Surrogate-model predictions

When a vacancy on the N site paired with a Na_i interstitial in wurtzite GaN in P63mc is calculated with surrogate HSE06, the binding energy at E_F = mid-gap is -0.14 eV. We ran ML-predicted HSE06 on the Ge_W-Li_W pair in 2H-WSe2 and found that its binding energy for Ge_W(0) + Li_W(-1) → Ge_W–Li_W(-1) is 0.65 eV. When a complex of germanium on the yttrium site and an iron interstitial in cubic Y2O3 is calculated with ML-estimated HSE06, the binding energy (positive if they attract) (Ge_Y(+1) + Fe_i(+3) → Ge_Y–Fe_i(+4)) is -0.04 eV. We ran estimated HSE06 on Re on the Zr sublattice and a single Ti atom replacing Zr side by side in m-ZrO2 and found that its binding energy (positive if they attract) (Re_Zr(+3) + Ti_Zr(0) → Re_Zr–Ti_Zr(+3)) is 0.25 eV. We ran ML-estimated HSE06 on interstitial Be next to interstitial Cr in monoclinic HfO2 and found that its reaction energy gain for Be_i(0) + Cr_i(-1) → Be_i–Cr_i(-1) is 0.6 eV. We ran ML-HSE06 on the nearest-neighbour configuration of the Zr-on-Al substitution and a single Y atom replacing Al in α-Al2O3 in R-3c and found that its reaction energy gain for Y_Al(0) + Zr_Al(-1) → Y_Al–Zr_Al(-1) is 0.75 eV. When Ge_i carrying total charge +2 in YF3 (orthorhombic) is calculated with estimated HSE06, the activation energy for migration is 1.38 eV. We ran surrogate r2SCAN on Sn_i, q = 0 in SiC (3C) and found that its rate-limiting migration barrier is 2.25 eV. When F_Al–V_Al pair in fcc Al is calculated with surrogate r2SCAN, the diffusion barrier is 0.91 eV. When substitutional Sc on the In sublattice next to Se on the O site in bixbyite In2O3 is calculated with ML-predicted HSE06, the energy lowering upon pairing, Sc_In(0) + Se_O(+2) → Sc_In–Se_O(+2) is 0.35 eV. When interstitial F next to the Si-on-C substitution in cubic diamond (C) is calculated with estimated HSE06, the binding energy (positive if they attract) (between neutral defects) is 0.55 eV. When the nearest-neighbour pair of N occupying one O site and the Cu-on-Si substitution in hafnon, HfSiO4 is calculated with ML-predicted HSE06 (remark: shallow levels aren't counted), the energy of the +4/+2 transition below the conduction band bottom is 6.03 eV. We ran ML-r2SCAN on C on P moving with a neighbouring V_P in the 0 charge state in InP in F-43m (zinc-blende) and found that its migration enthalpy is 2.21 eV. When the Sb_Si substitutional defect adjacent to an extra Fe atom between lattice sites in β-Si3N4 is calculated with ML-estimated HSE06 (remark: shallow levels aren't counted), the ε(-1/-2) referenced to the valence band edge is 4.97 eV. We ran estimated HSE06 on Ge on Ti's site next to interstitial H in rutile TiO2 and found that its binding energy (positive if they attract) (Fermi level at the host's own trapped hole's level) is 0.02 eV. When substitutional Si on the La site immediately neighbouring C at a site normally held by La in hexagonal La2O3 in P-3m1 is calculated with ML-predicted HSE06 (remark: shallow levels aren't counted), the energy of the 0/-2 transition below the conduction band bottom is 1.32 eV.